## Np2H2BrCl3 in Pm
ML-r²SCAN+rVV10 shifted to the HSE06 gap results
589 nm absorption coefficient due to k-conserving transitions: 0.0 per μm

## Sr3Sc2O5Br2 in I4/mmm
ML-r²SCAN+U+rVV10 results
ratio of bulk modulus to shear modulus: 1.64

## BaNiTeO6 in P312
ML-r²SCAN+U results
highest longitudinal piezoelectric constant e: 0.35 C m⁻²

## MgZnOTe in P63mc
ML-r2SCAN results
mass per unit volume: 5.02 g cm⁻³

## Ti3Mn2Ni5Sb5 in Imm2
ML-r2SCAN results
μ_0M: 0.342 T

## Hf3FeNi2BiP in P-4m2
ML-r2SCAN results
magnon energy bandwidth: 234 meV

## R-3 MgPdF6(0001) on P21 Te2O5(10-1), fit 2
ML-r²SCAN+rVV10 results
interface dipole: 1.52 eV

## Ba-Y-In compound BaY2In6 in P6/mmm
ML-r2SCAN results
bulk resistivity × electron mean free path: 18.1 ×10⁻¹⁶ Ω m²